Estimated by a model fitted to DFT

Ru (0001) [P6_3/mmc]/SrMoO4 (101) [I4_1/a] by surrogate r2SCAN+rVV10 (remark: this method failed a lab check: work of separation) => work of separation per unit area 0.68 J m-2
Ag (111) on top of lithiophosphate-type Li3PO4 (010) by surrogate r2SCAN+rVV10 (remark: this method failed a lab check: a work of adhesion's change between two substrates) => interface separation energy 0.53 J m-2